{"compound": "Ag₂MgSiO₄ (011)", "space_group": "Pc, No. 7", "method": "ML-r2SCAN+rVV10", "specific surface energy [J m-2]": 1.0}
{"compound": "Sn", "space_group": "I4₁/amd, No. 141", "system": "dilute solid solution of gallium", "method": "ML-DFT (r2SCAN)", "heat of solution with respect to the pure elemental solute [eV]": 0.3}
{"compound": "Cd-In-Sn compound Cd₁₈In₂Sn", "space_group": "P31m, No. 157", "system": "(0001) facet", "method": "ML-DFT (r2SCAN)", "specific surface energy [J m-2]": 0.4}
{"compound": "InAlP₂(001)/Mg₂Au interface", "method": "ML-DFT (r2SCAN)", "specific interfacial energy [J m-2]": 0.3}